Estimated by a model fitted to DFT

Within ML-r²SCAN+rVV10, P4/mbm Ta3B2(110) on R-3c IrF3(0001) (remark: this method failed a lab check: work of separation) is found to have a separation work of 5.49 J m-2.
a RuO2(100)/cubic GaN(100) junction was studied in ML-r²SCAN+rVV10 (remark: this method failed a lab check: work of separation), where its separation work equals 3.95 J m-2.